Surrogate-model predictions

surrogate r2SCAN+rVV10 gives a Cmcm BaPd(010)/R-3c TeO3(01-12) stack (remark: this method failed a lab check: work of separation) an interfacial work of separation of 3.39 J/m2. surrogate r2SCAN+rVV10 predicts that P63/mmc Re(0001) on P42/mnm SnO2(101) (remark: this method failed a lab check: work of separation) has an interfacial work of separation of 3.18 J/m2. surrogate r2SCAN+rVV10 gives a P63mc BeO(11-20)/I-42d SiO2(101) stack an interfacial work of separation of 1.6 J/m2. surrogate r2SCAN+rVV10 gives Im-3m Nb(100) on Fm-3m KI(100) (remark: this method failed a lab check: work of separation) an interfacial work of separation of 0.55 J/m2. surrogate r2SCAN+rVV10 predicts that an I4/mcm Hf2Si(001)/P4/nmm TaMoN(001) stack has an interfacial work of separation of 2.86 J/m2. surrogate r2SCAN+rVV10 gives an I4/mcm Mo5Si3(101)/I4/mmm TiH2(101) stack an interfacial work of separation of 2.92 J/m2. surrogate r2SCAN+rVV10 gives a F-43m NdPdBi(110)/Fd-3m Ge(110) stack an interfacial work of separation of 1.7 J/m2. surrogate r2SCAN+rVV10 predicts that a Fm-3m NiSi2(111)/I4/m Ti4O5(101) stack has an interfacial work of separation of 3.31 J/m2.